Rough figures, taken from calculations and perturbed at random.

In approximate r2SCAN+rVV10 with HSE06 band edges, the valence band offset ΔE<sub>v</sub> (positive if lower in the top layer) associated with PtSe2 on ZrSe3 (remark: this method failed a lab check: barrier for holes) is about -0.22 eV.
Approximate r2SCAN+rVV10 with HSE06 band edges valence band offset ΔE<sub>v</sub> (positive if lower in the top layer) for LaOCl/HfSeS bilayer (remark: this method failed a lab check: barrier for holes): about 1.71 eV.
The interface separation energy obtained with approximate r2SCAN+rVV10 for TiB(210) (FeB type) covered by Mg(0001) is 2.21 J m-2.
Method: approximate DFT (r2SCAN); property: rigid work of separation; structure: the crystalline Ni<sub>3</sub>Ir/HfSiO<sub>4</sub> interface (remark: a learned potential made the glass); value: about 0.8 J m-2.
Applied to orthorhombic BaAu<sub>2</sub>P<sub>4</sub>(001) grown on monoclinic LaNbO<sub>4</sub>(010), approximate r2SCAN+rVV10 with HSE06 band edges gives the conduction band offset ΔE<sub>c</sub> (positive if lower in the substrate) as about 0.01 eV.
Checked the approximate hybrid DFT (HSE06) 3D migration energy barrier E<sub>m</sub> for P migration by the interstitial mechanism in CdTe (F-43m, zinc-blende, charge -1) (remark: In r2SCAN, at the highest saddle, a mostly filled level lies 0.28 eV above the host's conduction edge, so with that method's gap the defect may not hold this charge there) and got 0.99 eV.
Checked the approximate hybrid DFT (HSE06) (+2/0) charge transition level above the VBM for Si-site B adjacent to C-site F (BSi–FC) in 4H-SiC (P6<sub>3</sub>mc) and got 1.78 eV.
The short answer is that the approximate hybrid DFT (HSE06) (+2/0) charge transition level below the CBM for interstitial O next to interstitial O in HfZrO4 (Pc, an ordered alloy) is about 4.94 eV.
Approximate DFT (r2SCAN) (0/-1) charge transition level above the VBM for Al on Si's site next to Hf on Si's site in alpha-quartz SiO2 (P3221): 1.18 eV.
When F on O's site next to interstitial O in HfZrO4 (Pc, an ordered alloy) (remark: F_O–O_i(-1) has rearranged away from the named sites) is treated with approximate DFT (r2SCAN), the association energy for F<sub>O</sub> (q = +1) + O<sub>i</sub> (q = -2) → (F<sub>O</sub>-O<sub>i</sub>) (q = -1) (positive means attraction) is 1.39 eV.
The approximate hybrid DFT (HSE06) value of the association energy for neutral defects (positive means attraction) for Ga-site Cu adjacent to Ga-site Mg (CuGa–MgGa) in GaAs is 0.08 eV.
The entry for the MgMn/Al<sub>2</sub>O<sub>3</sub> interface (remark: a learned potential made the glass) records the approximate DFT (r2SCAN) rigid work of separation as 1.4 J m-2.
Question: For vacancy-mediated Sc diffusion on the Ti sublattice in anatase TiO<sub>2</sub> (I4<sub>1</sub>/amd, q = -5) (remark: The guest and the vacancy have formal charges of one sign, so they may repel, and be kept together only by the definition), what is the migration barrier within the (1 0 -1) plane in approximate DFT (r2SCAN)? Answer: about 2.70 eV.
When orthorhombic ZnSb(100) on tetragonal Ga<sub>2</sub>AsP(001) [zincblende (100)] is treated with approximate r2SCAN+rVV10, the work of separation per unit area is about 0.7 J m-2.
Approximate r2SCAN+rVV10 with HSE06 band edges puts the conduction band offset ΔE<sub>c</sub> (positive if lower in the bottom layer) for LaOCl/Sb<sub>2</sub>Te<sub>3</sub> bilayer at about 2.46 eV.
In approximate DFT (r2SCAN), the association energy for Li<sub>Be</sub> (q = -1) + V<sub>Be</sub> (q = 0) → (Li<sub>Be</sub>-V<sub>Be</sub>) (q = -1) (positive means attraction) associated with Be-site Li adjacent to a Be-site vacancy (LiBe–VBe) in wurtzite BeO (P6<sub>3</sub>mc) (remark: Li_Be–v_Be can rearrange into a lower defect) is 0.4 eV.
Approximate DFT (r2SCAN) | interstitial Au diffusion in AlN (q = +1) | migration barrier within the (0 0 1) plane | about 1.38 eV
Using approximate r2SCAN with HSE06 band edges, we find that the p-SBH for ScGa<sub>2</sub>/CdZnTe<sub>2</sub>(001) (remark: this method failed its lab check) is 0.63 eV.
